Estimates, from a fitted model

ML-estimated static dielectric constant ε(0):
Sr2Cu(FO)2: 10.6
Sr3Sn5P6Se25S3: 12.7
Sr2CuGe2O7: 8.8
Pnma EuCrS3: 17.6
Ba4LuB3O10: 11.5
Na3NiO2: 9.2
Rb2LaF5: 7.7
Na0.05K0.95CoF3: 6.9
antimony(V) bromide (SbBr5): 6.0
R-3c Mg3BRhO6: 8.7
P63/mmc Ca6Ho2Ti4O17: 42.0
BaLi2TiO4: 11.2
Ba2YbNbPb0.0004Nd0.0176O6.04: 34.6
NaSbH2O4: 9.2
Co4Rh6O13 (I-43m, #217): 10.6
PbZr0.09Ti0.91O3: 117
Cs2HgS2: 7.8
CeSiNbO6 (Pnma, #62): 21.6
Si3Bi2MoO12: 16.5
Ba1.95Pb0.05DyNbCe0.018O6.04: 46.5
Ho2S2(SiN2): 13.3
Mg0.99Cd0.01Be2P2: 15.3
LiPrMoWO8: 12.2
Cs3AlSb2F12: 8.2